Estimated by a model fitted to DFT

ML-estimated r2SCAN run on monoclinic HfO2, Br substituting O and migrating via a O vacancy with charge +3 finished: migration barrier = 2.36 eV